Properties predicted by machine learning:

According to ML-r²SCAN+rVV10, Ca2SeS in P-6m2 has an average phonon frequency of 179 cm⁻¹.

According to ML-r2SCAN, AlAu8 in I4/mmm, tetragonal has an average phonon frequency of 95 cm⁻¹.

At the ML-r2SCAN level, CaGeIrO6 in P-4, tetragonal shows an average phonon frequency of 386 cm⁻¹.

According to ML-r2SCAN, MgAg2Pb in Pmmn has an average phonon frequency of 101 cm⁻¹.

According to ML-r2SCAN, CaMg2Ga2N4 in Cm has an average phonon frequency of 372 cm⁻¹.

At the ML-r2SCAN level, Hf(Co2O4)(OH)2 in C2/c, monoclinic shows an average phonon frequency of 651 cm⁻¹.

At the ML-r2SCAN level, ordered Sr0.5Ca1.5Si in Pmc2_1, orthorhombic shows an average phonon frequency of 161 cm⁻¹.

According to ML-r2SCAN, Pt2FeGe in Fm-3m, cubic has an average phonon frequency of 123 cm⁻¹.

According to ML-r2SCAN, GaCu4S8 in F-43m, cubic has an average phonon frequency of 215 cm⁻¹.

At the ML-r2SCAN level, Sr3LaB24 in R-3m shows an average phonon frequency of 591 cm⁻¹.

According to ML-r2SCAN, K2Be3SiAs4 in C222, orthorhombic has an average phonon frequency of 243 cm⁻¹.

At the ML-r2SCAN level, MgTaVO6 in P-31c, trigonal shows an average phonon frequency of 392 cm⁻¹.